These calculated values have been blurred a little, so none is exact.

For a system consisting of C on N's site in wurtzite GaN (P63mc) (remark: the host may rearrange around C_N(+3)), the approximate HSE06 hybrid DFT metastable (2+/3+) CTL below the CBM is about 3.41 eV.
Approximate r2SCAN meta-GGA E_seg,min for Ag alloyed with Br (T = 650 K): -0.7 eV.
Checked the approximate r2SCAN meta-GGA E_seg (from bulk Si) for Mg in place of Ge or Si at the interface of Si0.5Ge0.5 on Si(110) (1.19×10¹⁴ per cm²) (remark: another sort of site lies lower; the alloy is an ordered stand-in) and got about -0.5 eV.
Approximate r2SCAN+rVV10 with HSE06 band edges hole barrier height for a film of CoPt (001) on triclinic HfZrO4 (001) [baddeleyite (001)] (remark: this method failed a lab check: a barrier's change between two metals on one substrate): about 3.31 eV.
Using approximate r2SCAN meta-GGA, we find that the Eb (Al_{Ti}^- + F_{O}^+ ⇌ (Al_{Ti}-F_{O})^0, energy released on pairing) for a F-on-O substitution complexed with an Al-on-Ti substitution in tetragonal strontium titanium oxide (remark: sensitive to the host's soft mode; the perfect host can distort, which the reference lacks) is about 0.1 eV.
Within approximate r2SCAN meta-GGA, the Eb (H_{i}^+ + O_{i}^0 ⇌ (H_{i}-O_{i})^+, energy released on pairing) for O at an interstitial site complexed with H at an interstitial site in beta-trisilicon tetranitride (P6_3/m, hexagonal) comes to about 0.33 eV.
In the approximate HSE06 hybrid DFT description of Mg on Al's site next to Mg on Al's site in θ-Al2O3 (C2/m), the Eb (Fermi energy at the conduction band edge, energy released on pairing) is about -0.32 eV.
With exchange and correlation described by approximate HSE06 hybrid DFT, the Eb (neutral pair from neutral constituents, energy released on pairing) for a Cl-on-C substitution complexed with an As-on-Si substitution in 4H-carborundum (P6_3mc, hexagonal) is 1.93 eV.
The short answer is that the approximate r2SCAN+rVV10 with HSE06 band edges hole barrier height for Pmmn CuTe(001) on Ibam SiS2(010) (remark: this method failed a lab check: a barrier's change between two metals on one substrate) is 2.3 eV.
Our approximate HSE06 hybrid DFT estimate of the Eb (Fermi energy at mid-gap, energy released on pairing) for a Zn-on-Ga substitution complexed with a C-on-Ga substitution in wurtzite gallium mononitride (P6_3mc, hexagonal) is about 1.06 eV.
Result for interstitial O complexed with a Sn-on-In substitution in bixbyite indium sesquioxide, approximate PBE0 level, Eb (Sn_{In}^+ + O_{i}^0 ⇌ (Sn_{In}-O_{i})^+, energy released on pairing): 0.2 eV.
This section concerns monolayer GaS on ZrTe2 (remark: this method failed a lab check: a barrier's change between two contacts, against spectra), whose electron barrier height in approximate r2SCAN+rVV10 with HSE06 band edges is about 2.3 eV.
